Properties predicted by machine learning for real and hypothetical materials:

Formula & Symmetry & Theory & E$_{surf}$ [J m⁻²] \\
\hline
(10-12) AgCl surface & P-3m1 & ML-r2SCAN+rVV10 & 0.29 \\
(100) Ru$_4$Ni$_3$Ga$_5$InLa$_2$ surface & Amm2 & ML-r²SCAN & 1.38 \\
(107) Ga$_3$Mn$_2$ surface & I4/mmm & ML-r²SCAN & 1.05 \\
(001) Os$_3$RuP$_8$ surface & P2/m & ML-r2SCAN+rVV10 & 2.16 \\
(001) HgCd$_2$Zn$_4$GeS$_8$ surface & P-1 & ML-r²SCAN & 0.35 \\
(100) SiIr$_2$ surface & Fd-3m & ML-r²SCAN & 2.17 \\
(211) ZnTe surface & - & ML-r2SCAN+rVV10 & 0.62 \\
(10-10) Rh$_2$SrO$_4$ surface & R-3 & ML-r²SCAN & 1.35 \\